These calculated values have been blurred a little, so none is exact.

Checked the approximate r2SCAN+rVV10 with HSE06 band edges conduction band step from ZrSeS to MoSi2N4 for monolayer MoSi2N4 stacked on monolayer ZrSeS and got 1.18 eV.
Modelling a B–H defect pair (B_Si–H_i) in zinc blende Si0.5Ge0.5 (chemically ordered alloy) (remark: B_Si–H_i(0) can rearrange into a lower defect; B_Si(-1) can rearrange into a lower defect) with approximate hybrid DFT (HSE06), one finds that the association energy (> 0 is attractive) for EF at the VBM is about 0.93 eV.
Based on approximate DFT (r2SCAN), the energy change on moving the impurity from the main interface site to a substitutional site in the first silicon atomic layer for a substitutional Sn impurity (Ge or Si site) at the Si0.5Ge0.5-on-Si(110) interface (areal density 1.19 × 10¹⁴ cm⁻²) (remark: the alloy is an ordered stand-in) is estimated at 0.03 eV.
Result for Mg on Hf's site next to N on O's site in HfO2 (Pca21), approximate DFT (r2SCAN) level, E(d = 4.22 Å) − E(nearest pair) for q = -3 (lowest found): about -0.37 eV.
Applied to O-vacancy-assisted migration of O-site Cl in rutile tin(IV) oxide (q=+1) (remark: The lowest form has the vacancy as far from the guest as the definition allows, so they may repel, and be kept together only by the definition), approximate DFT (r2SCAN) gives the upper bound for the barrier height of long-range 3-D migration as about 3.26 eV.
For the association energy (> 0 is attractive) for (F_O–Zr_Hf) (q = +1) formed from F_O (q = +1) + Zr_Hf (q = 0) of a F–Zr defect pair (F_O–Zr_Hf) in monoclinic hafnium(IV) oxide (P21/c, #14), approximate hybrid DFT (HSE06) yields about -0.12 eV.
Property: valence band step from PtSTe to MoS2; system: PtSTe on MoS2 (remark: this method failed a lab check: barrier for holes); approximate r2SCAN+rVV10 with HSE06 band edges value: -1.21 eV.
